Output of a DFT surrogate for possibly hypothetical materials (not simulated directly).

We ran ML-r2SCAN+U on tetragonal Ba₄Sn₃GeS₆O₂ (I4̄c2) (at 300 K) and found that its frequency at which the normalised accumulated lattice thermal conductivity reaches 50% is 32 cm⁻¹.